Machine-learning estimates, not calculations

estimated DFT-HSE06 predicts that Te on O's site next to interstitial Sc in cubic Sc2O3 (Ia-3) has an E_bind (isolated defects minus complex) for Fermi energy at mid-gap of 0.68 eV. ML-DFT-r2SCAN predicts that V_Zn-mediated Mn_Zn diffusion in zinc(II) selenide (q = 0) has a migration barrier of 1.46 eV. ML-predicted DFT-HSE06 predicts that a Ti substitutional on B next to a B vacancy in h-boron nitride (remark: shallow levels aren't counted) has an ε(-/2-) − Ev of 3.85 eV. ML-predicted DFT-HSE06 predicts that Ti on Si's site next to interstitial C in 4H-SiC (P63mc) (remark: shallow levels aren't counted) has an ε(-/2-) − Ev of 2.74 eV. surrogate DFT-HSE06 predicts that substitutional Sb next to the N interstitial in carbon (Fd-3m, No. 227) has an E_bind (isolated defects minus complex) for (Sb_C-N_i)⁰ from Sb_C⁺ + N_i⁻ of 1.61 eV. ML-predicted DFT-HSE06 gives migration of the P interstitial in bulk 2H-tungsten diselenide (q = -1) a migration barrier of 1.16 eV. estimated DFT-HSE06 gives a Zn substitutional on Y next to the N interstitial in cubic yttria an E_bind (isolated defects minus complex) for (Zn_Y-N_i)³⁺ from Zn_Y⁺ + N_i²⁺ of 1.47 eV. ML-DFT-HSE06 predicts that a S substitutional on O next to the H interstitial in bixbyite indium(III) oxide (Ia-3, No. 206) has an E_bind (isolated defects minus complex) for Fermi energy at the conduction band edge of 0.15 eV. ML-predicted DFT-HSE06 gives As on Hf's site next to F on O's site in HfO2 (Pca21) an E_bind (isolated defects minus complex) for (As_Hf-F_O)⁵⁻ from As_Hf³⁻ + F_O⁻ + e⁻ of 1.51 eV. ML-estimated DFT-HSE06 gives the Cu interstitial next to the F interstitial in indium(III) phosphide an E_bind (isolated defects minus complex) for neutral defects of 1.65 eV. estimated DFT-HSE06 gives migration of the Bi interstitial in θ-aluminum oxide (q = +5) a migration barrier of 2.6 eV. ML-estimated DFT-r2SCAN predicts that migration of the Br interstitial in α-quartz germania (q = +3) has a migration barrier of 1.13 eV. ML-predicted DFT-HSE06 predicts that Sc on In's site next to Zn on Ga's site in CuAu-I ordered InGaAs2 (P-4m2) (an ordered alloy) has an E_bind (isolated defects minus complex) for neutral defects of -0.02 eV. estimated DFT-r2SCAN predicts that Mo migration by the interstitial mechanism in SnO2 (P42/mnm) (rutile, charge +2) has a migration barrier of 1.43 eV. surrogate DFT-HSE06 gives migration of the W interstitial in tetragonal stannous oxide (q = +3) a migration barrier of 1.36 eV. ML-estimated DFT-r2SCAN gives migration of the La interstitial in zinc-blende ZnS (q = +3) a migration barrier of 1.32 eV. surrogate DFT-HSE06 gives Mn on Ga's site next to Sb on Ga's site in zinc-blende GaAs (F-43m) an E_bind (isolated defects minus complex) for (Mn_Ga-Sb_Ga)⁺ from Mn_Ga⁻ + Sb_Ga²⁺ of 0.6 eV. ML-DFT-HSE06 predicts that a Cl substitutional on F next to a Ca vacancy in cubic calcium fluoride has an E_bind (isolated defects minus complex) for (Cl_F-V_Ca)²⁻ from Cl_F⁰ + V_Ca²⁻ of 0.99 eV. estimated DFT-HSE06 predicts that a Sr substitutional on Hf next to the Cu interstitial in HZO (Pc, No. 7) (atomically ordered alloy) has an E_bind (isolated defects minus complex) for (Sr_Hf-Cu_i)⁺ from Sr_Hf⁻ + Cu_i²⁺ of 0.86 eV. surrogate DFT-HSE06 predicts that a Na substitutional on W next to a Sc substitutional on W in 2H-tungsten disulphide (remark: shallow levels aren't counted) has an ε(-/2-) − Ev of 0.45 eV. estimated DFT-r2SCAN gives migration of the Al interstitial in silicon (q = -1) a migration barrier of 0.86 eV. ML-estimated DFT-HSE06 predicts that a Hf substitutional on Si next to a P substitutional on Si in beta-silicon nitride (remark: shallow levels aren't counted) has an ε(-/2-) − Ev of 4.86 eV. ML-DFT-HSE06 gives a Ca substitutional on Zr next to the C interstitial in monoclinic zirconium dioxide (P21/c, No. 14) (remark: shallow levels aren't counted) an ε(3-/4-) − Ev of 4.14 eV. estimated DFT-HSE06 gives a Na substitutional on Ga next to interstitial N in gallium(III) nitride an E_bind (isolated defects minus complex) for (Na_Ga-N_i)²⁺ from Na_Ga⁰ + N_i²⁺ of 2.95 eV.